The numbers that follow are not calculations or measurements: all are machine-learned estimates of what the specified method would give. Some random noise has been added.

Estimated defect-pair binding energy for a defect pair in monolayer WS2 with the P_S substitutional defect next to the W vacancy (remark: all defects neutral) (ML-predicted HSE06): about 1.06 eV.
Result for the 1NN complex of substitutional C on the S site with the Pd-on-Zn substitution in ZnS, ML-predicted HSE06 level, binding energy (cost of moving the two defects far apart, all species neutral): 3.8 eV.
System: the 1NN complex of the Ti_i defect with one Te atom in place of a host O atom in TiO2 (P42/mnm) (remark: all defects neutral); functional: ML-predicted HSE06; defect-defect binding energy: about -1.26 eV.
Going by ML-predicted HSE06, the binding energy (cost of moving the two defects far apart, all species neutral) for one Sr atom in place of a host Te atom in the first coordination shell of one N atom adsorbed on the sheet in monolayer MoTe2 should be 3.12 eV.
For the 1NN complex of the In-on-Ce substitution with a single Na interstitial in CeO2 (remark: all defects neutral), the ML-predicted HSE06 defect-pair binding energy is 1.3 eV.
As for the defect formed when an empty Hf lattice site captures the Na interstitial in polar orthorhombic HfO2, the defect binding energy (pair and separate parts all uncharged, positive means bound) with ML-predicted HSE06 comes out at 8.4 eV.
What does ML-predicted HSE06 give for the defect-pair binding energy (all species neutral, positive for attraction) of interstitial Au next to interstitial Ag in WSe2 (P63/mmc)? 0.7 eV.
In ML-predicted HSE06, the pair binding energy (neutral charge states, negative if unbound) associated with the Ni_N substitutional defect in the first coordination shell of Cu substituting for N in orthorhombic Si2N2O is 0.7 eV.
According to ML-predicted HSE06, the pair binding energy (energy of the isolated neutral defects minus that of the neutral pair) for GaAs with W at an interstitial site sitting right next to Bi at a site normally held by As equals 0.13 eV.
What does ML-predicted HSE06 give for the neutral-pair binding energy of the nearest-neighbour pair of H at an interstitial site and F substituting for O in polar orthorhombic HfO2? 0.52 eV.
The table lists the ML-predicted HSE06 pair binding energy (energy of the isolated neutral defects minus that of the neutral pair) for an interstitial N atom next to the N-on-Te substitution in CdTe as 3.3 eV.
